These calculated values have been blurred a little, so none is exact.

Approximate hybrid DFT (HSE06) | P on Si's site next to interstitial F in alpha-quartz SiO2 (P3221) (remark: P_Si–F_i(0) is lower with its parts further apart; F_i can rearrange into a lower defect) | binding energy (positive if they attract) (between neutral defects) | 5.40 eV
In approximate r2SCAN+rVV10 with HSE06 band edges, the valence offset (film less substrate) associated with the tetragonal BaTiO3(100)/tetragonal InGaSb2(001) [zincblende (100)] heterojunction is about -2.57 eV.
Method: approximate r2SCAN+rVV10 with HSE06 band edges; property: hole barrier from the lower sheet into the upper; structure: a vertical MoO3/GaSe heterostructure of monolayers (remark: unreliable, as it has next to no gap; this method failed a lab check: barrier for holes); value: about 2.30 eV.
Entry for Bi in place of Ge or Si at the interface of Si0.75Ge0.25 on Si(110) (1.19×10¹⁴ per cm²) (remark: the alloy is an ordered stand-in): approximate DFT (r2SCAN) segregation energy (from the interior of Si0.75Ge0.25) = about 0.0 eV.
